According to ML-DFT (r2SCAN), Ca10(O2)(VO4)6 (P4212) has a distance to the next valence band of 0.001 eV.
According to ML-DFT (r2SCAN), Li2Y2CuSn4Rh3Au2 (P2/m) has a volume of 18.6 Å³/atom.
At the ML-DFT (r2SCAN) level, Na3B7O12 (F-43c) shows a vibrational free energy (600 K) of 39 meV/atom.
At the ML-r2SCAN+rVV10 shifted to the HSE06 gap level, C14Cs15NTe5 (P1) shows an efficiency of an ideal solar cell 0.5 μm thick by direct absorption of 15.0 %.
According to ML-DFT (r2SCAN), Au7Ge2Al2 (Imm2) has an interband ε2 (1.5 eV) of 32.4.
At the ML-DFT (r2SCAN) level, CsPt(WO4)2 (P-1) shows a highest longitudinal phonon frequency at gamma of 948 cm-1.
At the ML-DFT (r2SCAN) level, Zn2PdF8 (P321) shows a hole density of states mass of 8.2 m_e.
According to ML-r2SCAN with spin–orbit coupling, Cs2Zn3S4 (Ibam) has a conduction spin splitting of 0.0 meV.